ML estimates for real and hypothetical materials (not simulated directly)

CdIn2Se4 in Fd-3m; ML-r²SCAN; mean lattice thermal conductivity with one isotope of each element at 300 K by the Boltzmann equation in r2SCAN 3.15 W/(m K)
ScGaTe3 in Cc; ML-r²SCAN; mean lattice thermal conductivity with one isotope of each element at 300 K by the Boltzmann equation in r2SCAN 1.96 W/(m K)
trigonal ZnTiSeO6 in P-31c, at T = 300 K; ML-r²SCAN; isotopically pure lattice thermal conductivity 4.0 W/(m K)
monoclinic Cu2Ni3O5 in C2/m, at T = 300 K; ML-r2SCAN+U; isotopically pure lattice thermal conductivity 15.8 W/(m K)
tetragonal MnO2 in P4_2/m, at T = 300 K; ML-r2SCAN+U; isotopically pure lattice thermal conductivity 49 W/(m K)
ErInS3 in C2, at 300 K; ML-r²SCAN; isotopically pure lattice thermal conductivity 2.03 W/(m K)
monoclinic BeSi2Sb2 in C2, at T = 300 K; ML-r2SCAN+rVV10; isotopically pure lattice thermal conductivity 42 W/(m K)
monoclinic Ta2AsP3O14 in C2/m, at T = 300 K; ML-r²SCAN; isotopically pure lattice thermal conductivity 1.90 W/(m K)
orthorhombic Ag2BiAsS4 in Imma; ML-r²SCAN; mean lattice thermal conductivity with one isotope of each element at 300 K by the Boltzmann equation in r2SCAN 0.84 W/(m K)
orthorhombic NaSiBi in C222_1; ML-r²SCAN; mean lattice thermal conductivity with one isotope of each element at 300 K by the Boltzmann equation in r2SCAN 0.63 W/(m K)
LiCrF6 in P-1, at 300 K; ML-r2SCAN+U; isotopically pure lattice thermal conductivity 1.97 W/(m K)
InFe3Te8O22 in Pc, at 300 K; ML-r²SCAN; isotopically pure lattice thermal conductivity 1.52 W/(m K)